Estimated by a model fitted to DFT

Crystal & Method & W_sep [J m-2] \\
\hline
Pm-3m TiTc(111) on P63/mmc Ti3Al(0001) & surrogate r2SCAN+rVV10 & 4.76 \\
Fd-3m CoCr2O4(100)/I-42d CuInSe2(110) junction & surrogate r2SCAN+rVV10 & 1.48 \\